- LiCa3PuO6 in R-3c: ML-r2SCAN and HSE06 electronic part of the relative permittivity (ε_el) 3.75
- BiVSeO6 in I-4m2: ML-DFT (r2SCAN) optical dielectric constant calculated with r2SCAN 5.22
- Sc3Ti2Rh3O12 in Amm2: ML-DFT (r2SCAN) optical dielectric constant calculated with r2SCAN 7.99
- Ba2GeO3 in P213: ML-r2SCANh electronic part of the relative permittivity (ε_el) 3.90
- ThZr2O6 in C2/m: ML-DFT (r2SCAN) optical dielectric constant calculated with r2SCAN 4.18
- B1 lithium fluoride: ML-DFT (r2SCAN) electronic part of the relative permittivity (ε_el) 2.03
- ScSi3N5 in P21/m: ML-DFT (r2SCAN) electronic part of the relative permittivity (ε_el) 4.87
- MgZn4Ag2S6 in P3m1: ML-DFT (r2SCAN) electronic part of the relative permittivity (ε_el) 5.57
- LiGd2O3F in P21/m: ML-r2SCAN and r2SCAN+rVV10 electronic part of the relative permittivity (ε_el) 3.58
- MgLa2RhO6 in P21/c: ML-PBEsol+U electronic part of the relative permittivity (ε_el) 7.55
- ordered Mg0.125Zn0.875O in P3m1: ML-DFT (r2SCAN) optical dielectric constant calculated with r2SCAN 4.05
- BaInP in P3m1: ML-DFT (r2SCAN) optical dielectric constant calculated with r2SCAN 13.0